Estimates from a network trained on simulations for possibly hypothetical materials (not simulated directly)

With ML-r²SCAN, we obtain for AlSi on a SiO$_2$ substrate (remark: a learned potential made the glass) an unrelaxed W$_{sep}$ of 1.12 J/m^2.

Calculations on Ir$_3$Sb on a ZrO$_2$ substrate with ML-r²SCAN (remark: a learned potential made the glass) yield an unrelaxed W$_{sep}$ of 0.63 J/m^2.

With ML-r²SCAN, we obtain for crystalline ReNb on a ZrO$_2$ substrate (remark: a learned potential made the glass) an unrelaxed W$_{sep}$ of 3.48 J/m^2.

Calculations on TaAl on an Al$_2$O$_3$ substrate, with 4.5 interfacial O atoms per nm² with ML-r²SCAN (remark: a learned potential made the glass) yield an unrelaxed W$_{sep}$ of 2.38 J/m^2.

With ML-r²SCAN, we obtain for crystalline HfTaN$_2$ on a HfO$_2$ substrate (remark: a learned potential made the glass) an unrelaxed W$_{sep}$ of 1.38 J/m^2.

Calculations on crystalline NbRu on an Al$_2$O$_3$ substrate, with 2 interfacial O atoms per nm² with ML-r²SCAN (remark: a learned potential made the glass) yield an unrelaxed W$_{sep}$ of 2.72 J/m^2.

With ML-r²SCAN, we obtain for PtCo on a ZrO$_2$ substrate (remark: a learned potential made the glass) an unrelaxed W$_{sep}$ of 1.77 J/m^2.

Calculations on largely disordered HfIr on a HfO$_2$ substrate, with 7 interfacial O atoms per nm² with ML-r²SCAN (remark: a learned potential made the glass) yield an unrelaxed W$_{sep}$ of 4.04 J/m^2.

With ML-r²SCAN, we obtain for crystalline NbZrN$_2$ on a ZrO$_2$ substrate (remark: a learned potential made the glass) an unrelaxed W$_{sep}$ of 2.41 J/m^2.

With ML-r²SCAN, we obtain for Mo$_3$Sr on an Al$_2$O$_3$ substrate (remark: a learned potential made the glass) an unrelaxed W$_{sep}$ of 2.11 J/m^2.

Calculations on Zr3Rh on amorphous HfSiO4 with ML-r²SCAN (remark: a learned potential made the glass) yield an unrelaxed W$_{sep}$ of 2.65 J/m^2.

Calculations on crystalline TaNiN2 on amorphous Al2O3 with ML-r²SCAN (remark: a learned potential made the glass) yield an unrelaxed W$_{sep}$ of 1.56 J/m^2.

Calculations on Hf$_3$Mo on a ZrO$_2$ substrate with ML-r²SCAN (remark: a learned potential made the glass) yield an unrelaxed W$_{sep}$ of 4.24 J/m^2.

With ML-r²SCAN, we obtain for Bi$_3$Nb on a ZrO$_2$ substrate, with 4.5 interfacial O atoms per nm² (remark: a learned potential made the glass) an unrelaxed W$_{sep}$ of 2.15 J/m^2.

With ML-r²SCAN, we obtain for largely disordered TiZr on a ZrO$_2$ substrate (remark: a learned potential made the glass) an unrelaxed W$_{sep}$ of 4.76 J/m^2.

Calculations on crystalline Ir3Tc on amorphous ZrO2 with 2 O/nm² between them with ML-r²SCAN (remark: a learned potential made the glass) yield an unrelaxed W$_{sep}$ of 2.04 J/m^2.

With ML-r²SCAN, we obtain for crystalline AuTc on amorphous SiO2 (remark: a learned potential made the glass) an unrelaxed W$_{sep}$ of 0.35 J/m^2.

With ML-r²SCAN, we obtain for Al$_3$Sr on a SiO$_2$ substrate (remark: a learned potential made the glass) an unrelaxed W$_{sep}$ of 1.61 J/m^2.

Calculations on Cd$_3$Sn on a ZrO$_2$ substrate with ML-r²SCAN (remark: a learned potential made the glass) yield an unrelaxed W$_{sep}$ of 0.50 J/m^2.

Calculations on WRu on a HfO$_2$ substrate with ML-r²SCAN (remark: a learned potential made the glass) yield an unrelaxed W$_{sep}$ of 2.42 J/m^2.

Calculations on NbW on a ZrO$_2$ substrate, with 4.5 interfacial O atoms per nm² with ML-r²SCAN (remark: a learned potential made the glass) yield an unrelaxed W$_{sep}$ of 3.55 J/m^2.

With ML-r²SCAN, we obtain for largely disordered In3Hf on amorphous ZrO2 (remark: a learned potential made the glass) an unrelaxed W$_{sep}$ of 1.67 J/m^2.

With ML-r²SCAN, we obtain for Mo$_3$V on a ZrO$_2$ substrate, with 4.5 interfacial O atoms per nm² (remark: a learned potential made the glass) an unrelaxed W$_{sep}$ of 3.15 J/m^2.

With ML-r²SCAN, we obtain for MoZr on a ZrO$_2$ substrate, with 2 interfacial O atoms per nm² (remark: a learned potential made the glass) an unrelaxed W$_{sep}$ of 3.89 J/m^2.